Task: estimate the ML-r2SCAN+rVV10 result for Cl2 I6 Nb6 O8 S2 Sn1 [No. 156].
Answer: hole eff. mass (ab plane) 4 mₑ